## monoclinic Sr2MnGa2Sn4Te10 (Cm)
ML-r2SCAN+rVV10 results
enthalpy of formation: -0.6 eV per atom

## Si0.74K0.14Mg0.12Ox glass
ML-r2SCAN with HSE06's shift results
remark: a learned potential made the glass; this method failed a lab check
estimated band gap energy by the Tauc method: 6.5 eV

## cubic Co3O4(111)/trigonal SiO2(01-11) heterojunction, lattice match 2
ML-r2SCAN+rVV10 with HSE06 band edges results
valence band step from SiO2 to Co3O4: 2.1 eV

## hexagonal Ba4Al6O13 (P63mc)
ML-r2SCAN results
electronic part of the relative permittivity (εel): 2.9